MgRhAlO4 in P4_122, tetragonal, (110)-oriented surface; ML-r2SCAN+U; ionization potential (IP) 5.00 eV
CuNi3Sn2S8 in Imm2, orthorhombic; ML-r2SCAN meta-GGA; formation energy per atom -0.47 eV/atom
In4Ag4Se7S in C222, orthorhombic; ML-r2SCANh; ε_inf 6.97
Dy3PtCu3Ge2 in P-62m, hexagonal; ML-r2SCAN meta-GGA (remark: 4f levels left out); estimated band gap Eg 0.00 eV
Bi2Se2S in R3m, rhombohedral, Nd atom occupying a Bi lattice site (Nd_Bi), in the growth that favours it most; ML-r2SCAN+rVV10 with HSE06 band edges (remark: further charges may be stable); defect formation energy with EF halfway between the VBM and CBM 0.47 eV
Al2GeSe in Cmcm, orthorhombic, single Al ↔ Ge site swap, charge: 0; ML-r2SCAN meta-GGA; total energy change on exchanging the positions of two nearby atoms 1.75 eV
SrLaTiMoO6 in Pc, monoclinic, (012)-oriented surface; ML-r2SCAN meta-GGA; surface energy σ 1.43 J/m2
Ti in P6/mmm, dilute Ca solute; ML-r2SCAN meta-GGA; enthalpy of solution from the pure element 2.19 eV
TaPd3/β-Ga2O3(001) interface; ML-r2SCAN meta-GGA; interface energy per unit area 1.16 J/m2
amorphous boron-nitrogen-hydrogen (76 at.% B, 8 at.% N and 16 at.% H, mass density 1.426 g cm⁻³); ML-r2SCAN meta-GGA (remark: a learned potential made the glass); static relative permittivity εr 7.07
NaLiPdF5 in C2/c, monoclinic; ML-r2SCAN meta-GGA; CBM effective mass 3.0 m_0
Y2MgGe2 in R3; ML-r2SCAN meta-GGA; bulk modulus B 71 GPa
Cr in Im-3m, cubic, Mg at infinite dilution; ML-r2SCAN meta-GGA; enthalpy of solution from the pure element 1.29 eV
Mg8RhBi2 in C2/m, monoclinic; ML-r2SCAN meta-GGA; elastic shear modulus 17.8 GPa
Mg7Ga2Te4Se5S in P-1; ML-HSE06 hybrid DFT; estimated band gap Eg 2.39 eV
Mg6Fe2NbP9 in C2/m, monoclinic, (101)-oriented surface; ML-RPBE; *CO adsorption energy ΔE from RPBE -0.92 eV
BaPd3Zn2 in P6/mmm, hexagonal, (0001)-oriented surface; ML-RPBE; E_ads(H) from RPBE -0.37 eV
PdGa in Pnma, orthorhombic; ML-r2SCAN meta-GGA; mean linear CTE at 300 K 13.7 ppm/K
KWSb in P-3, trigonal; ML-HSE06 hybrid DFT; estimated band gap Eg 0.00 eV
Ca2Ni2Sn4PdSe4O22 in P2_1/m, monoclinic; ML-r2SCAN and HSE06; low-frequency dielectric constant 9.8
Hf3PN2 in Immm, orthorhombic, (011)-oriented surface; ML-RPBE; *CO adsorption energy ΔE from RPBE -1.30 eV
C in R-3m, rhombohedral, dilute substitutional S dopant (S_C); ML-r2SCAN+rVV10; enthalpy of solution from the pure element 2.26 eV
Y4Fe34CuPd5Ru4 in P4/mmm, tetragonal; ML-r2SCAN meta-GGA; estimated band gap Eg 0.00 eV
Ca3GeO4(O2) in Cmc2_1, orthorhombic; ML-HSE06 hybrid DFT; ε_inf 3.10